# Predictions of a model fitted to DFT for known or invented materials (not calculations)

β-Ga2O3/β-Al1.25Ga0.75O3 on β-Al1.25Ga0.75O3(−201) / an ML model of a dielectric-dependent hybrid with spin–orbit coupling (remark: this method failed a lab check) / hole barrier from the first layer into the second 0.32 eV
β-AlInxGa1−xO3 (x = 0.5)/β-(AlxIn1−x)2O3 (x = 0.75) heterojunction, (010) orientation, at the in-plane lattice constant of β-Al0.25In0.25Ga1.5O3 / an ML model of a dielectric-dependent hybrid with spin–orbit coupling (remark: this method failed a lab check) / hole barrier from the first layer into the second 0.17 eV
La0.5Y0.5ScO3/Ba0.5Sr0.5GeO3 on GdScO3(001) / an ML model of a dielectric-dependent hybrid with spin–orbit coupling (remark: this method failed a lab check) / hole barrier from the first layer into the second -0.11 eV
BaxCa1−xSnO3 (x = 0.5)/LaAlxY1−xO3 (x = 0.5) heterojunction, (001) orientation, at the in-plane lattice constant of YScO3 / an ML model of a dielectric-dependent hybrid with spin–orbit coupling (remark: this method failed a lab check) / hole barrier from the first layer into the second -0.78 eV
PbTiO3/KxAg1−xSbO3 (x = 0.5) heterojunction, (001) orientation, at the in-plane lattice constant of PbHf0.5Ti0.5O3 / an ML model of a dielectric-dependent hybrid with spin–orbit coupling (remark: this method failed a lab check) / hole barrier from the first layer into the second 0.65 eV
K0.5Na0.5TaO3/KTaO3 on BaTiO3(001) / an ML model of a dielectric-dependent hybrid with spin–orbit coupling (remark: this method failed a lab check) / hole barrier from the first layer into the second 0.02 eV
NaTaO3/CaSnO3 heterojunction, (001) orientation, at the in-plane lattice constant of SrTiO3 / an ML model of a dielectric-dependent hybrid with spin–orbit coupling (remark: this method failed a lab check) / hole barrier from the first layer into the second 0.42 eV
KxNa1−xTaO3 (x = 0.5)/SrSnO3 heterojunction, (001) orientation, at the in-plane lattice constant of BaZr0.5Ti0.5O3 / an ML model of a dielectric-dependent hybrid with spin–orbit coupling (remark: this method failed a lab check) / hole barrier from the first layer into the second 0.59 eV
KNbO3/SrZrxHf1−xO3 (x = 0.5) heterojunction, (001) orientation, at the in-plane lattice constant of KTaO3 / an ML model of a dielectric-dependent hybrid with spin–orbit coupling (remark: this method failed a lab check) / hole barrier from the first layer into the second 0.43 eV
PbHfxSn1−xO3 (x = 0.25)/BaxPb1−xHfO3 (x = 0.5) heterojunction, (001) orientation, at the in-plane lattice constant of Sr0.5Ca0.5Zr0.75Ti0.25O3 / an ML model of a dielectric-dependent hybrid with spin–orbit coupling (remark: this method failed a lab check) / hole barrier from the first layer into the second 0.06 eV
K0.5Ag0.5TaO3/Ba0.5Ca0.5Hf0.75Ge0.25O3 on GdScO3(001) / an ML model of a dielectric-dependent hybrid with spin–orbit coupling (remark: this method failed a lab check) / hole barrier from the first layer into the second 0.54 eV
β-(AlxGa1−x)2O3 (x = 0.75)/β-AlInxGa1−xO3 (x = 0.5) heterojunction, (−201) orientation, at the in-plane lattice constant of β-In0.25Ga1.75O3 / an ML model of a dielectric-dependent hybrid with spin–orbit coupling (remark: this method failed a lab check) / hole barrier from the first layer into the second -0.46 eV
SrZrxHf1−xO3 (x = 0.5)/PbZrxSn1−xO3 (x = 0.75) heterojunction, (001) orientation, at the in-plane lattice constant of Ba0.5Ca0.5Sn0.75Ti0.25O3 / an ML model of a dielectric-dependent hybrid with spin–orbit coupling (remark: this method failed a lab check) / hole barrier from the first layer into the second -1.14 eV
LaAlxIn1−xO3 (x = 0.25)/BaxPb1−xSnO3 (x = 0.5) heterojunction, (001) orientation, at the in-plane lattice constant of PbSnO3 / an ML model of a dielectric-dependent hybrid with spin–orbit coupling (remark: this method failed a lab check) / hole barrier from the first layer into the second 0.15 eV
LaGaO3/LaScO3 on KTaO3(001) / an ML model of a dielectric-dependent hybrid with spin–orbit coupling (remark: this method failed a lab check) / hole barrier from the first layer into the second -0.03 eV
KNbO3/PbSnO3 on SrSnO3(001) / an ML model of a dielectric-dependent hybrid with spin–orbit coupling (remark: this method failed a lab check) / hole barrier from the first layer into the second -0.33 eV